ML-r2SCAN+rVV10 predicts that K₂Rb₂ZrSnSe₆ [C2/m, #12] (for T = 300 K) has a lattice thermal conductivity along the c axis of 0.68 W/(m·K).